Source of all values: a machine-learned model estimating the named method's output, not calculations or measurements. Some random noise has been added.

The short answer is that the ML-r2SCAN+rVV10 work of adhesion (energy per area to part the interface into relaxed surfaces, leaving the impurity where the energy is lower) for a film of Au(001) on Ta2B(101) (CuAl2 structure) with a sheet density of 1.3e15 F atoms per cm² at the interface (remark: this method has passed no lab check, and failed one on pairs that react) is 0.32 J/m².
The ML-r2SCAN prediction for the separation energy per unit area (after relaxation, impurity kept on the side that minimizes the energy) of the Pb(001)/N-ended antiperovskite-type Ti3AlN(001) stack with 5.2 atoms/nm² of B between the layers (remark: not checked against measurements) is 0.94 J/m².
ML-r2SCAN+rVV10 puts the relaxed work of separation for the Nb(110)-on-fluorite-type BaF2(110) interface carrying B at 7.5 atoms per nm² (remark: this method failed a lab check: a work of adhesion's change between two substrates) at about 0.6 J/m2.
Turning to an overlayer of Cu3Au(111) on Ni2Si(101) (Co2Si structure) with 0.12 ML of B at the buried interface (remark: not checked against measurements), the ML-r2SCAN relaxed work of separation (cost per unit area of detaching the film, with the impurity on the more favourable face) amounts to 2.54 J/m2.
With ML-r2SCAN+rVV10, the relaxed film-substrate work of separation for Ru(0001) on CaF2(111) (fluorite structure) with Al impurities at 1.3e15 cm⁻² between them (remark: this method failed a lab check: a work of adhesion's change between two substrates) is 0.9 J/m2.
Q: What is the ML-r2SCAN+rVV10 work of separation for the Ni(001)/fluorite-type CaF2(111) stack with C at a dose of 1.0e15 cm^-2 between the layers (remark: this method failed a lab check: a work of adhesion's change between two substrates)? A: about 0.45 J/m².
Applied to Rh(001) bonded to B-ended aluminium diboride-type NbB2(0001) with a sheet density of 3.4e14 N atoms per cm² in between (remark: this method has passed no lab check, and failed one on pairs that react), ML-r2SCAN+rVV10 gives the separation energy per unit area (after relaxation, impurity kept on the side that minimizes the energy) as 3.55 J/m2.
